Approximate values from a learned model for real and hypothetical materials (not calculations)

RhIr2Au8 in C2/m
functional: ML-r²SCAN
absorption cross section per particle volume (C_abs/V) for a small sphere immersed in water, 700 to 1350 nm: 3.38 μm²/μm³

Cr3Si4 in I4/mmm
functional: ML-r²SCAN
absorption cross section per particle volume (C_abs/V) for a small sphere immersed in water, 700 to 1350 nm: 4.14 μm²/μm³

Ta2NbPd8 in C2/m
functional: ML-r²SCAN
absorption cross section per particle volume (C_abs/V) for a small sphere immersed in water, 700 to 1350 nm: 3.97 μm²/μm³

NbMoRh6 in P4/mmm
functional: ML-r²SCAN
absorption cross section per particle volume (C_abs/V) for a small sphere immersed in water, 700 to 1350 nm: 2.21 μm²/μm³

Ba2Ca2Y4In19 in P2_12_12_1
functional: ML-r²SCAN
absorption cross section per particle volume (C_abs/V) for a small sphere immersed in water, 700 to 1350 nm: 3.77 μm²/μm³

La2InSn3Se12 in C2/m
functional: ML-r²SCAN+rVV10
absorption cross section per particle volume (C_abs/V) for a small sphere immersed in water, 700 to 1350 nm: 2.85 μm²/μm³

La4Ni3RuSi4 in P-4m2
functional: ML-r²SCAN
absorption cross section per particle volume (C_abs/V) for a small sphere immersed in water, 700 to 1350 nm: 5.97 μm²/μm³

Ag7Se in Fm-3m
functional: ML-r²SCAN
absorption cross section per particle volume (C_abs/V) for a small sphere immersed in water, 700 to 1350 nm: 3.36 μm²/μm³

RuCrCu6 in P4/mmm
functional: ML-r²SCAN
absorption cross section per particle volume (C_abs/V) for a small sphere immersed in water, 700 to 1350 nm: 3.67 μm²/μm³

ordered Hf2.5Zr2.5Si3 in Amm2
functional: ML-r²SCAN
absorption cross section per particle volume (C_abs/V) for a small sphere immersed in water, 700 to 1350 nm: 4.77 μm²/μm³

Na2U4Pa6C3S10 in R-3m
functional: ML-r²SCAN+rVV10
absorption cross section per particle volume (C_abs/V) for a small sphere immersed in water, 700 to 1350 nm: 8.8 μm²/μm³

Ba2SrPt3Sb4 in P-4m2
functional: ML-r²SCAN+rVV10
absorption cross section per particle volume (C_abs/V) for a small sphere immersed in water, 700 to 1350 nm: 9.4 μm²/μm³

NiBi3Te3As6Pd2 in I4/m
functional: ML-r²SCAN+rVV10
absorption cross section per particle volume (C_abs/V) for a small sphere immersed in water, 700 to 1350 nm: 3.78 μm²/μm³

Y3Ta8Zn2Ga8Pt3O3 in Pm
functional: ML-r²SCAN
absorption cross section per particle volume (C_abs/V) for a small sphere immersed in water, 700 to 1350 nm: 4.10 μm²/μm³

LaZr3 in Pm-3m
functional: ML-r²SCAN
absorption cross section per particle volume (C_abs/V) for a small sphere immersed in water, 700 to 1350 nm: 3.68 μm²/μm³

Sc6SiBi in Pm-3
functional: ML-r²SCAN
absorption cross section per particle volume (C_abs/V) for a small sphere immersed in water, 700 to 1350 nm: 5.78 μm²/μm³

Rh2Zn2Al in Imma
functional: ML-r²SCAN
absorption cross section per particle volume (C_abs/V) for a small sphere immersed in water, 700 to 1350 nm: 5.67 μm²/μm³

W3VB2 in Fmm2
functional: ML-r²SCAN
absorption cross section per particle volume (C_abs/V) for a small sphere immersed in water, 700 to 1350 nm: 4.61 μm²/μm³

ordered EuIn1.5Al0.5 in Fmmm
functional: ML-r²SCAN
absorption cross section per particle volume (C_abs/V) for a small sphere immersed in water, 700 to 1350 nm: 5.25 μm²/μm³

Ba2Pt4Bi3As in P-4m2
functional: ML-r²SCAN+rVV10
absorption cross section per particle volume (C_abs/V) for a small sphere immersed in water, 700 to 1350 nm: 6.85 μm²/μm³

Co5Zn3 in P6_3/mcm
functional: ML-r²SCAN
absorption cross section per particle volume (C_abs/V) for a small sphere immersed in water, 700 to 1350 nm: 4.26 μm²/μm³

Mg2Rh3Si in Cmmm
functional: ML-r²SCAN
absorption cross section per particle volume (C_abs/V) for a small sphere immersed in water, 700 to 1350 nm: 6.12 μm²/μm³

In6Te10Ru2Pb in P4mm
functional: ML-r²SCAN
absorption cross section per particle volume (C_abs/V) for a small sphere immersed in water, 700 to 1350 nm: 2.67 μm²/μm³

Ni2Ag4Ga3Ge in P-4m2
functional: ML-r²SCAN
absorption cross section per particle volume (C_abs/V) for a small sphere immersed in water, 700 to 1350 nm: 3.69 μm²/μm³

CaMg2PdPt4 in R-3m
functional: ML-r²SCAN
absorption cross section per particle volume (C_abs/V) for a small sphere immersed in water, 700 to 1350 nm: 4.49 μm²/μm³

SrRuAgP in P4/nmm
functional: ML-r²SCAN
absorption cross section per particle volume (C_abs/V) for a small sphere immersed in water, 700 to 1350 nm: 7.90 μm²/μm³

CeAg3Br2Cl6 in C2/m
functional: ML-r²SCAN+rVV10
absorption cross section per particle volume (C_abs/V) for a small sphere immersed in water, 700 to 1350 nm: 11.3 μm²/μm³

Sr2AgZn in R3m
functional: ML-r²SCAN+rVV10
absorption cross section per particle volume (C_abs/V) for a small sphere immersed in water, 700 to 1350 nm: 5.82 μm²/μm³

YCuZn in Pnma
functional: ML-r²SCAN
absorption cross section per particle volume (C_abs/V) for a small sphere immersed in water, 700 to 1350 nm: 4.32 μm²/μm³

ZnGaRh7 in Imm2
functional: ML-r²SCAN
absorption cross section per particle volume (C_abs/V) for a small sphere immersed in water, 700 to 1350 nm: 2.37 μm²/μm³

FeRh2CuB in P4/mmm
functional: ML-r²SCAN
absorption cross section per particle volume (C_abs/V) for a small sphere immersed in water, 700 to 1350 nm: 3.86 μm²/μm³

SIn2Cu3 in P4/mmm
functional: ML-r²SCAN
absorption cross section per particle volume (C_abs/V) for a small sphere immersed in water, 700 to 1350 nm: 4.51 μm²/μm³